These calculated values have been blurred a little, so none is exact.

Our approximate r²SCAN estimate of the acceptor level (0/-1) above E_v for a C–vacancy defect pair (C(S)–V(W)) in tungstenite (tungsten disulfide) (P63/mmc) is about 0.16 eV.
Estimated donor level (+1/0) above E_v for a La–Y defect pair (La(Zr)–Y(Zr)) in zircon (ZrSiO4) (remark: a lower state of La_Zr–Y_Zr(+1) may be missing) (approximate PBE0): 0.46 eV.
Next is a B–Ti defect pair (B(Si)–Ti(Hf)) in hafnium silicate (I41/amd), where approximate PBE0 puts the acceptor level (0/-1) above E_v at 1.47 eV.
For Cl on O's site next to La on Al's site in α-Al2O3 (R-3c) (remark: Cl_O–La_Al(-1) has rearranged away from the named sites; the host may rearrange around Cl_O–La_Al(-1)), the approximate HSE06 transition level (+1/-1) above E_v is 7.22 eV.
Entry for a Ga–Si defect pair (Ga(Zr)–Si(Zr)) in monoclinic zirconia (remark: some electrons of Ga_Zr–Si_Zr(-3) may be the host's own; the host may rearrange around Ga_Zr–Si_Zr(-3)): approximate HSE06 transition level (-1/-3) above E_v = about 4.90 eV.
For the donor level (+1/0) above E_v for an Al–Ni defect pair (Al(Si)–Ni(i)) in diamond cubic silicon (remark: at or just beyond a band edge in HSE06), the approximate r²SCAN value is about -0.1 eV.
We consider a F–N defect pair (F(O)–N(O)) in cassiterite (tin dioxide) (remark: F_O–N_O(+5) may not be converged; the host may rearrange around F_O–N_O(+5)), for which the approximate PBE0 transition level (+5/+1) above E_v is about 1.10 eV.
Within approximate r²SCAN, the transition level (-1/-4) above E_v for a Zr–vacancy defect pair (Zr(Hf)–V(Hf)) in monoclinic hafnium oxide (remark: the host may rearrange around Zr_Hf–v_Hf(-1); Zr_Hf–v_Hf(-4) may not be converged) comes to 1.4 eV.
Question: For a Hf–H defect pair (Hf(Al)–H(i)) in α-alumina, what is the acceptor level (0/-1) above E_v in approximate HSE06? Answer: 7.51 eV.
Our approximate r²SCAN estimate of the double donor level (+2/+1) above E_v for a Bi–Bi defect pair (Bi(Si)–Bi(Si)) in c-silicon is about 0.00 eV.
